Machine-learning estimates, not calculations

zinc-blende GaAs in F-43m, Cl on As's site next to O on As's site by estimated HSE (remark: shallow levels aren't counted) -> transition level above valence band (+3/+1) 0.26 eV
aluminum arsenide (AlAs), complex formed by Ge replacing Al and an Al-site vacancy by ML-estimated HSE -> binding energy (positive if they attract) (Fermi level at the conduction band's bottom) 1.12 eV
tetragonal zirconium dioxide in P42/nmc, Al_{i} diffusion, q = +3 by surrogate r²SCAN -> migration barrier 2.19 eV
silicon (Si), complex formed by a substitutional Pd dopant and Ni in an interstitial position by surrogate HSE -> binding energy (positive if they attract) (between neutral defects) 0.5 eV
ordered Hf0.5Zr0.5O2 in Pc, complex formed by Sc replacing Hf and K in an interstitial position, an ordered alloy by estimated HSE -> binding energy (positive if they attract) (Sc_Hf(-1) + K_i(+1) → Sc_Hf–K_i(0)) 0.45 eV
ceria (CeO2) in Fm-3m, N on O's site next to interstitial Li by ML-HSE (remark: shallow levels aren't counted) -> transition level below conduction band (+5/+4) 2.1 eV
alpha-quartz silicon dioxide in P3221, complex formed by Al replacing Si and Sr replacing Si by ML-predicted HSE -> binding energy (positive if they attract) (Fermi level at the valence band's top) 1.38 eV
beta-Si3N4 in P63/m, Ge on Si's site next to Na on Si's site by estimated HSE -> binding energy (positive if they attract) (Ge_Si(0) + Na_Si(-2) → Ge_Si–Na_Si(-2)) 0.07 eV
wurtzite ZnO in P63mc, Ag on Zn's site next to Sr on Zn's site by ML-HSE (remark: shallow levels aren't counted) -> transition level above valence band (+1/0) 0.27 eV
diamond-cubic Ge in Fd-3m, Bi on Ge's site next to interstitial Li by surrogate HSE -> binding energy (positive if they attract) (Fermi level at mid-gap) -0.28 eV
zinc telluride (ZnTe), P_{i} diffusion, q = +1 by surrogate r²SCAN -> migration barrier 0.6 eV
cuprite copper(I) oxide in Pn-3m, P_{i} diffusion, q = +1 by ML-estimated r²SCAN -> migration barrier 0.74 eV